Every entry in this file is a machine-learned estimate of what the listed functional would return, not a calculated or measured result. Some random noise has been added.

Surrogate r2SCAN | the Ni interstitial at the interface of SiGe(001) with an overlayer of WSi2 (remark: an idealized interface) | interface segregation energy (lowest-energy interface site minus semiconductor bulk site) | -1.7 eV
Estimated complex binding energy (sum of the two neutral formation energies minus that of the neutral pair) for substitutional P on the Ge site as a nearest neighbour of Ba substituting for Si in SiGe, ordered as zinc blende (the real alloy is random) (surrogate HSE06): 2.3 eV.
[surrogate r2SCAN] The work of separation (relaxed separated slabs minus the joined interface, per unit area, with the impurity on its preferred side) for the Cr(110)/TiSi-ended Mn5Si3-type Ti5Si3(10-11) interface with 12.3 Mn atoms per square nanometre (remark: not checked against measurements) is 4.6 J/m².
Surrogate r2SCAN segregation energy (final minus initial energy as the dopant leaves the semiconductor interior for the best interface site) for interstitial vanadium at the Si(001) face beneath a layer of W (remark: an idealized interface): -2.2 eV.
In the case of the Cu(111)/molybdenum disilicide-type WSi2(001) junction incorporating a sheet density of 3.6e14 Cl atoms per cm² (remark: not checked against measurements), the relaxed adhesion energy (work per area to split the interface, minimized over which surface keeps the impurity) from surrogate r2SCAN is about 0.60 J/m2.
In the surrogate HSE06 description of Sb occupying one P site with one Fe atom in place of a host In atom as its nearest neighbour in InP (F-43m), the binding energy (drop in energy from two distant neutral defects to one neutral pair) is 0.4 eV.
For a complex of an interstitial Zr atom and an extra Ni atom between lattice sites at nearest-neighbour separation in HfSiO4, the neutral-pair binding energy expected from surrogate HSE06 is about 1.1 eV.
For reference, the surrogate HSE06 binding energy (cost of moving the two defects far apart, all species neutral) for Ta at an interstitial site paired with interstitial O at nearest-neighbour distance in 4H-SiC is 2.2 eV.
Within the surrogate HSE06 approximation, the total binding energy (neutral cluster relative to all its separate neutral parts, positive if bound) for a vacancy whose nearest neighbours include two Ge and one Se in silicon takes the value 3.4 eV.
For the B4V complex in Ge (Fd-3m) with the Zr interstitial attached, we find the surrogate HSE06 incremental binding energy (separate cluster and interstitial minus the combined complex, all neutral) to be 4.75 eV.
Going by surrogate HSE06, the interstitial trapping energy (energy before capture minus energy after, neutral charge states throughout) for a single Ru interstitial trapped by the Sn3V cluster in Si (Fd-3m) should be about 2.4 eV.
Surrogate HSE06 defect-pair binding energy (all species neutral, positive for attraction) for a vacant Ti site directly beside Sn occupying one Ti site in anatase TiO2: -0.17 eV.
In the surrogate r2SCAN description of a film of Co(0001) on TiO2(100) (rutile structure) with Mn at 6.2 atoms per nm² at the interface (remark: not checked against measurements), the impurity-modified work of separation is about 1.4 J/m².
Within surrogate r2SCAN+rVV10, the relaxed adhesion energy (work per area to split the interface, minimized over which surface keeps the impurity) for Cu(001) on B-ended aluminium diboride-type TiB2(0001) with a sheet density of 1.3e15 Si atoms per cm² between them (remark: this method has passed no lab check, and failed one on pairs that react) comes to 3.3 J/m².
Using surrogate HSE06, we find that the binding energy (drop in energy from two distant neutral defects to one neutral pair) for Pt occupying one Ge site in the first coordination shell of the Cr-on-Si substitution in SiGe (F-43m) is about 0.9 eV.
Evaluating the neutral-pair binding energy for Co at a site normally held by Zn next to one In atom in place of a host Zn atom in zinc-blende ZnTe with surrogate HSE06 gives 0.72 eV.
The predicted interface segregation energy (lowest-energy interface site minus semiconductor bulk site) for the Bi-on-Si substitution at the interface of Li on SiGe(001) (remark: an idealized interface), using surrogate r2SCAN, is -1.3 eV.
The short answer is that the surrogate HSE06 pair stabilization energy (energy saved by combining two neutral defects into a neutral complex) for one Ge atom in place of a host Si atom in the first coordination shell of one Ag atom in an interstitial position in silicon is 0.4 eV.
